Estimated by a model fitted to DFT

Compound  Case  Functional  Remark  Energy of the +1/0 transition above the valence band top [eV]
zinc-blende AlAs  nearest-neighbour pair of the Li-on-Al substitution and interstitial F  surrogate HSE06  shallow levels aren't counted  0.22